ML-r2SCAN+rVV10 gives MgAsS (space group Pnna) (remark: without LO-TO splitting) a highest Γ-point phonon frequency of 374 cm-1. ML-r2SCAN+rVV10 predicts that a CaWO4(001)/BaMg2Sb2(0001) stack, lattice match 2 (remark: this method failed a lab check) has an ideal work of separation (W_sep) of 0.60 J m⁻².